- Bi2Ba4O9 (space group P-3c1): ML-r2SCAN, quasi-harmonic to first order average linear CTE at 300 K (r2SCAN) 10 ppm/°C
- Ca-Zn-Al compound Ca2ZnAl3 (space group Cm, no. 8): ML-r2SCAN, quasi-harmonic to first order average linear CTE at 300 K (r2SCAN) 16 ppm/°C